Surrogate-model predictions

Co2B(110) deposited on MgWO4(11-1) by surrogate r2SCAN+rVV10 (remark: this method failed a lab check: work of separation) → work of separation per unit area 1.6 J/m^2
CuAl2(110) deposited on CoGe(110) by surrogate r2SCAN+rVV10 → work of separation per unit area 3.3 J/m^2
V3Si(110) deposited on Mo(110) by surrogate r2SCAN+rVV10 → work of separation per unit area 5.2 J/m^2
ScSb(100) deposited on LiI(100) by surrogate r2SCAN+rVV10 (remark: this method failed a lab check: work of separation) → work of separation per unit area 0.7 J/m^2
P4/mmm MnPd(110) on Pm-3m CoGa(110) by surrogate r2SCAN+rVV10 → work of separation per unit area 3.3 J/m^2
CoB(210) deposited on Ni3Sn4(100) by surrogate r2SCAN+rVV10 → work of separation per unit area 3 J/m^2
Ga(010)/HfO2(101) (tetragonal zirconia type) interface by surrogate r2SCAN+rVV10 (remark: this method failed a lab check: a work of adhesion's change between two substrates) → interface separation energy 0.7 J/m^2
Mo2N(001) deposited on ZrRu(100) by surrogate r2SCAN+rVV10 → work of separation per unit area 4.1 J/m^2
LaPb3(110) deposited on RbDyS2(10-14) by surrogate r2SCAN+rVV10 (remark: this method failed a lab check: work of separation) → work of separation per unit area 0.9 J/m^2
P63/mmc MnSb(10-10) on Pm-3m Ti3AlN(111) by surrogate r2SCAN+rVV10 → work of separation per unit area 2.5 J/m^2
Xe(110) deposited on AcOCl(001) by surrogate r2SCAN+rVV10 → work of separation per unit area 0.1 J/m^2
Im-3m V(110) on C2/m Ni3Sn4(100) by surrogate r2SCAN+rVV10 → work of separation per unit area 3.6 J/m^2